Rough figures, taken from calculations and perturbed at random

diamond (C), aluminum–magnesium complex (Al_C–Mg_C) / approximate HSE06 / transition level above valence band (+1/0): 1.28 eV
HfO2 (Pca21), Ti on Hf's site next to a vacancy of Hf / approximate HSE06 (remark: Ti_Hf–v_Hf(-4) may not be converged; Ti_Hf–v_Hf(-5) may not be converged; Ti_Hf–v_Hf can rearrange into a lower defect) / transition level above valence band (-4/-5): 4.69 eV
diamond cubic Si (Fd-3m), In on Si's site next to a vacancy of Si / approximate HSE06 / transition level above valence band (0/-1): 0.73 eV
monoclinic Ga₂O₃, aluminum–lithium complex (Al_Ga–Li_Ga) / approximate HSE06 / transition level above valence band (+1/0): 0.82 eV
HfZrO₄ (No. 7), nitrogen–tantalum complex (N_O–Ta_Hf), alloy with ordered site occupancy / approximate HSE06 (remark: some electrons of N_O–Ta_Hf(-4) may be the host's own) / transition level above valence band (-2/-4): 5.1 eV
4H-SiC, scandium–silicon complex (Sc_Si–Si_C) / approximate HSE06 / transition level above valence band (0/-1): 1.22 eV
InP, sulfur–vacancy complex (S_P–V_P) / approximate HSE06 (remark: the host may rearrange around S_P–v_P(0)) / transition level above valence band (+2/0): 0.34 eV
α-Al₂O₃ (No. 167), lanthanum–zirconium complex (La_Al–Zr_Al) / approximate HSE06 / transition level above valence band (0/-1): 6.7 eV
hexagonal La₂O₃ (No. 164), vacancy–hydrogen complex (V_O–Hᵢ) / approximate HSE06 (remark: the atom fills the vacancy) / transition level above valence band (+3/+1): 2.1 eV
cubic Y2O3 (Ia-3), Al on Y's site next to Hf on Y's site / approximate HSE06 / transition level above valence band (+1/0): 4.91 eV
cubic Sc2O3 (Ia-3), O vacancy / approximate HSE06 / transition level above valence band (+2/+1): 3.14 eV
CaF2 (Fm-3m), La on Ca's site next to a vacancy of F / approximate HSE06 / transition level above valence band (0/-1): 8.68 eV